Nb2VGe3Pt3 (space group Pca21) by ML-r²SCAN => bare plasma frequency ω_pl 1.76 eV
melt-quenched amorphous 85HfO₂–15SrO (mol%) by ML-r²SCAN+rVV10 (remark: a learned potential made the glass) => formation energy per atom -3.70 eV atom⁻¹
Fm-3m Al(100) on P42/m PdS(001) by ML-r²SCAN+rVV10 (remark: this method failed a lab check) => W_sep 2.29 J/m²
melt-quenched amorphous 18.3Ga₂O₃–28.4WO₃–28.4ZnO–24.9SiO₂ (mol%) by ML-r²SCAN with HSE06's shift (remark: a learned potential made the glass; this method failed a lab check) => estimated band gap energy by the Tauc method 4.38 eV
junction between La₀.₅Bi₀.₅AlO₃ and LaAlO₃, coherently strained to (001)-oriented CaTiO₃ by an ML model of a dielectric-dependent hybrid + SOC (remark: this method failed a lab check) => VBO (La₀.₅Bi₀.₅AlO₃ relative to LaAlO₃) 0.34 eV
Co₃O₄ (space group Fd3̄m) by ML-r²SCAN => hole mass 5.6 m_e
InSbO₃ (space group R3m) by ML-HSEsol => estimated band gap 4.05 eV
CsScTeSe (space group C2/c) by ML-HSE => estimated band gap 2.07 eV